Formula; Symmetry; Theory; Remark; top zone-centre optical mode [cm-1]
CdMoTe2; R-3c; ML-DFT (r2SCAN); without LO-TO splitting; 222
ZnBeGeSiN4; I-4; ML-DFT (r2SCAN); without LO-TO splitting; 855